Machine-learning estimates for known or invented materials (not calculations).

Within ML-r2SCAN+rVV10, glassy ZTO (Zn:Sn = 86:14) (remark: a learned potential made the glass) is found to have a density of 5.81 g/cm³.